formula	functional	remark	V$_{th}$ shift [V]
a-SiO$_2$/a-HfO$_2$ (oxide layer: 50% Po + 50% Li, 3.6×10¹⁴ cations/cm²)	ML-DFT (r2SCAN)	a learned potential made the glass; this method failed a lab check; the HfO2 is largely crystalline	-1.030
(Al,Hg)O$_x$-inserted amorphous SiO$_2$/HfO$_2$ (inserted cations: 50% Al, 50% Hg)	ML-DFT (r2SCAN)	a learned potential made the glass; this method failed a lab check; the HfO2 is largely crystalline	-0.457